Estimated by a model fitted to DFT

Compound; Theory; Remark; Result
V3B2(100) (P4/mbm) on top of K2PtS2(011) (Immm); ML-estimated r²SCAN+rVV10; this method failed a lab check: work of separation; work of separation per unit area 1.33 J/m^2
CuAu(101)/β-gallia-type Ga2O3(100); ML-estimated r²SCAN+rVV10; this method failed a lab check: a work of adhesion's change between two substrates; interface separation energy 0.81 J/m^2
P42/mnm CoGa3(001) on Fddd TiGe2(010); ML-estimated r²SCAN+rVV10; -; work of separation per unit area 2.67 J/m^2
V(110) (Im-3m) on top of Ni3P(101) (I-4); ML-estimated r²SCAN+rVV10; -; work of separation per unit area 4.79 J/m^2
PtSi(100) (Pnma) on top of Lu(10-11) (P6_3/mmc); ML-estimated r²SCAN+rVV10; -; work of separation per unit area 4.05 J/m^2
MnIr(110) (P4/mmm) on top of ErMg(111) (Pm-3m); ML-estimated r²SCAN+rVV10; -; work of separation per unit area 3.35 J/m^2
R32 Ni3Se2(10-11) on Fm-3m Al(100); ML-estimated r²SCAN+rVV10; -; work of separation per unit area 1.56 J/m^2
RhSi(100) (P2_13) on top of Ta(110) (Im-3m); ML-estimated r²SCAN+rVV10; -; work of separation per unit area 4.23 J/m^2
InTe(100) (Fm-3m) on top of RbBr(100) (Fm-3m); ML-estimated r²SCAN+rVV10; this method failed a lab check: work of separation; work of separation per unit area 0.23 J/m^2
Ni3Sn4(001) (C2/m) on top of Co2MnGa(111) (Fm-3m); ML-estimated r²SCAN+rVV10; -; work of separation per unit area 3.43 J/m^2
Sb2Se3(100) (Pnma) on top of AgAlO2(10-10) (P6_3/mmc); ML-estimated r²SCAN+rVV10; -; work of separation per unit area 0.35 J/m^2
Li(110) (Im-3m) on top of Cr3C(001) (Pnma); ML-estimated r²SCAN+rVV10; -; work of separation per unit area 2.25 J/m^2